Estimated by a model fitted to DFT

m-hafnia, Cuᵢ–Ag_Hf center by surrogate HSE06 hybrid DFT -> Eb for Fermi level at the host's own trapped hole's level (> 0 is attractive) 0.1 eV
wurtzite GaN (P63mc), Cl on N's site next to interstitial Ni by ML-HSE06 hybrid DFT -> Eb for Cl_N⁺² + Niᵢ⁰ -> (Cl_N-Niᵢ)⁺² (> 0 is attractive) 0.08 eV
silicon (Si), Beᵢ–Pt_Si center by ML-predicted HSE06 hybrid DFT -> Eb for Pt_Si⁰ + Beᵢ⁰ -> (Pt_Si-Beᵢ)⁰ (> 0 is attractive) 1.22 eV
antiferrodistortive STO, Cu_Sr–Cu_Sr center by ML-estimated HSE06 hybrid DFT -> Eb for EF = Ev + Eg/2 (> 0 is attractive) 0.03 eV
monoclinic IGZO (InGaZnO₄) (P2/m), Ti_Ga–Sn_Zn center, long-range-ordered alloy by surrogate HSE06 hybrid DFT -> Eb for Sn_Zn⁺¹ + Ti_Ga⁺¹ + e⁻ -> (Sn_Zn-Ti_Ga)⁺¹ (> 0 is attractive) -0.21 eV
3C-silicon carbide, S_C–Be_Si center by ML-predicted HSE06 hybrid DFT -> Eb for Be_Si⁻² + S_C⁺² -> (Be_Si-S_C)⁰ (> 0 is attractive) 3.14 eV
corundum (aluminum oxide), La_Al–Ga_O center by surrogate HSE06 hybrid DFT (remark: shallow levels aren't counted) -> charge-state transition level (0/-1) referenced to the VBM 4.43 eV
bromellite (beryllia), Feᵢ–B_Be center by estimated HSE06 hybrid DFT -> Eb for EF = Ev + Eg/2 (> 0 is attractive) -0.05 eV